Approximate values: calculated results with some random noise added.

The approximate r2SCAN meta-GGA functional places the partition energy ΔE (in Si − in Si0.75Ge0.25) for the H interstitial at the interface between the Si layer and the underlying Si0.75Ge0.25(001) (incorporated dose: 1.66x10^14 at/cm2) (remark: the alloy is an ordered stand-in) at -0.26 eV.
Here the ΔE for impurity transfer (bulk Si → bulk Si0.5Ge0.5) for Mg in place of Ge or Si at the interface of Si0.5Ge0.5 on Si(110) (1.19×10¹⁴ per cm²) (remark: another sort of site lies lower; the alloy is an ordered stand-in) is given by approximate HSE06 hybrid DFT as about -0.6 eV.
The approximate r2SCAN meta-GGA ΔE for impurity transfer (bulk Si → bulk Si0.5Ge0.5) for substitutional As on Ge or Si sites at the Si0.5Ge0.5/Si(001) interface (incorporated dose: 1.69x10^14 at/cm2) (remark: the alloy is an ordered stand-in) is 0.09 eV.
The entry for substitutional S on Ge or Si sites at the Si/Si0.75Ge0.25(001) heterointerface (incorporated dose: 1.66x10^14 at/cm2) (remark: the alloy is an ordered stand-in) records the approximate r2SCAN meta-GGA partition energy ΔE (in Si − in Si0.75Ge0.25) as about 0.0 eV.
Approximate r2SCAN meta-GGA site-energy difference ΔE (AlAs interior − GaAs interior) for germanium sitting on aluminum or gallium sites where the AlAs layer meets the underlying GaAs(001) (incorporated dose: 1.56x10^14 at/cm2): about -0.03 eV.
